# A fitted model's guesses for materials that may not exist (not first-principles results)

Si<sub>4</sub>HfN (P2/m) by ML-DFT-r2SCAN => bare plasma frequency ω<sub>pl</sub> 3.56 eV
Ru<sub>21</sub>Al<sub>3</sub>Ta<sub>16</sub>Mg<sub>8</sub> (P4/mmm) by ML-DFT-r2SCAN => bulk modulus K 192 GPa
Ir<sub>7</sub>BaN<sub>10</sub> (Pc) by ML-G0W0 with spin-orbit coupling => estimated E<sub>g</sub> 0.44 eV
Cs4Rb4BaNi5Te10 (R3m) by ML-r²SCAN+rVV10 => G 11.3 GPa
silica (Cc), Cu-for-Si substitution (CuSi), in the growth environment that most promotes this defect by ML-r²SCAN with HSE06 band edges (remark: further charges may be stable) => defect formation energy E^f for a mid-gap Fermi level 2.99 eV
WRbCsF<sub>6</sub> (P-31c) by ML-r²SCAN+U => G 7.1 GPa
SrVO<sub>3</sub>/AlGaN<sub>2</sub> (000-1) by ML-r²SCAN with HSE06 band edges (remark: this method failed a lab check) => Φ<sub>Bn</sub> 3.41 eV
cubic LaZn (111) grown on tetragonal Ba<sub>2</sub>ZrO<sub>4</sub> (001) by ML-r²SCAN+rVV10 (remark: this method failed a lab check) => ideal work of separation (W<sub>sep</sub>) 1.15 J/m²
CuZn (110) on barium oxide (110) by ML-r²SCAN+rVV10 with HSE06 band edges => Φ<sub>Bn</sub> 0.77 eV
Ga<sub>4</sub>In<sub>3</sub>Ba (P4/mmm), (201) surface by ML-DFT-r2SCAN => E<sub>vac</sub> − E<sub>F</sub> 3.67 eV
GaF3 (R-3c), interstitial H by ML-DFT-HSE06 (remark: further charges may be stable) => acceptor ionization energy (0/−) 6.65 eV
CdBi<sub>2</sub>O<sub>4</sub> (I4<sub>1</sub>/amd), temperature: 300 K by ML-DFT-r2SCAN => isotopically pure lattice thermal conductivity 2.44 W/mK
TaNi<sub>2</sub>Ga/zinc oxide (0001) by ML-DFT-r2SCAN => interfacial energy per unit area (γ<sub>int</sub>) 0.04 J/m²
1L antimony telluride contacted by molybdenum disilicide (110) by ML-r²SCAN+rVV10 with HSE06 band edges (remark: this method failed a lab check) => Φ<sub>Bn</sub> -0.24 eV
Ag2PtO4 (C2/m) by ML-DFT-HSE06 => estimated E<sub>g</sub> 0.03 eV
Nb<sub>3</sub>La on an a-ZrO<sub>2</sub> substrate, with 4.5 O/nm² at the interface by ML-DFT-r2SCAN (remark: a learned potential made the glass) => unrelaxed work of separation 3.46 J/m²